Estimates, from a fitted model

Using Mg0.29Ga1.71O3? Its ML-estimated band gap is 5.33 electron volts.

Using Cs₀.₇₅Rb₀.₂₅I? Its ML-estimated band gap is 5.10 electron volts.

Using NaPbOF? Its ML-estimated band gap is 3.13 electron volts.

Using Ti₀.₉₈Sc₀.₀₂N₁.₃₃? Its ML-estimated band gap is 0.23 electron volts.

Using CsGdZn₀.₈₅Mn₀.₁₅Se₃? Its ML-estimated band gap is 2.25 electron volts.

Using K₂Sn₀.₉₉Ge₀.₀₁TeO₆? Its ML-estimated band gap is 3.78 electron volts.

Using LiAg₆PC₂SeO₃? Its ML-estimated band gap is 2.50 electron volts.

Using Rb₂AsAuS₄? Its ML-estimated band gap is 1.78 electron volts.